Machine-learning estimates, not calculations

With ML-predicted r2SCAN+rVV10, we obtain for hexagonal CdS(11-20) covered by Ni2In3(01-11) (remark: this method failed a lab check: work of separation) a work of separation W_sep of 0.9 J/m^2.
With ML-predicted r2SCAN+rVV10, we obtain for P63/mmc Mo2GaC(10-12) on Cmcm TaB(010) a work of separation W_sep of 4.5 J/m^2.
Calculations on ScAl3(100) covered by ZrN(100) with ML-predicted r2SCAN+rVV10 yield a work of separation W_sep of 1.77 J/m^2.
With ML-predicted r2SCAN+rVV10, we obtain for P42/mnm CrO2(100) on Pm-3m TiRu(100) a work of separation W_sep of 4.45 J/m^2.
Calculations on Ni3N(10-11) covered by Na(100) with ML-predicted r2SCAN+rVV10 yield a work of separation W_sep of 1.65 J/m^2.
Calculations on LiBr(110) covered by Bi3Se4(0001) with ML-predicted r2SCAN+rVV10 (remark: this method failed a lab check: work of separation) yield a work of separation W_sep of 0.21 J/m^2.
With ML-predicted r2SCAN+rVV10, we obtain for BaHCl(101) covered by WC(10-10) (remark: this method failed a lab check: work of separation) a work of separation W_sep of 0.9 J/m^2.
With ML-predicted r2SCAN+rVV10, we obtain for Na(111) covered by LiZn(110) a work of separation W_sep of 0.92 J/m^2.
Calculations on YZn(110) covered by TaNi2(001) with ML-predicted r2SCAN+rVV10 yield a work of separation W_sep of 3.68 J/m^2.
With ML-predicted r2SCAN+rVV10, we obtain for CaBr2(010) covered by NbTe4(100) (remark: this method failed a lab check: work of separation) a work of separation W_sep of 0.2 J/m^2.
Calculations on SiS2(010) covered by SrBi2Ta2O9(100) with ML-predicted r2SCAN+rVV10 yield a work of separation W_sep of 0.34 J/m^2.
Calculations on ScS(100) covered by NiSb2(110) with ML-predicted r2SCAN+rVV10 yield a work of separation W_sep of 1.08 J/m^2.
Calculations on RbErS2(10-14) covered by Cr2AlC(0001) with ML-predicted r2SCAN+rVV10 (remark: this method failed a lab check: work of separation) yield a work of separation W_sep of 1.49 J/m^2.
With ML-predicted r2SCAN+rVV10, we obtain for Pt(100) covered by CaAg(001) a work of separation W_sep of 3.69 J/m^2.
With ML-predicted r2SCAN+rVV10, we obtain for ScAl3(100) covered by Ir(110) a work of separation W_sep of 5.42 J/m^2.
With ML-predicted r2SCAN+rVV10, we obtain for the Ag(111)/Al2O3(01−12) (corundum structure) interface (remark: this method failed a lab check: a work of adhesion's change between two substrates) a work of separation W_sep of 0.82 J/m^2.